Estimates, from a fitted model

Columns: ML-estimated band gap [electronvolts]; ML-estimated thermal conductivity [W/(m K)]
B0.9Au0.1F3 is 4.35 2.82
sodium aurate is 1.72 5.1
Li2TiWO6 is 3.46 3.13
Cd0.85Hg0.15In2Te4 is 1.16 1.10
LiB0.4Tm0.6H4 is 3.83 2.34
Dy2HgS4 is 1.94 1.65
Sr2ZnSO6 is 5.57 2.12
Bi0.52As0.48SeBr is 1.62 0.67
Al0.08TePb0.92 is 0.43 1.33
NaLuTe2 is 2.30 1.84
SiH6C2S is 5.65 4.63
BaAl2Hg4Te8 is 1.20 0.368
KNiBr3 is 2.61 1.01
Cs2AgBiBr5.77I0.23 is 2.17 0.323
Cs2Hf0.95Zr0.05Cl6 is 5.32 0.73
NaBr0.92I0.08 is 6.47 1.62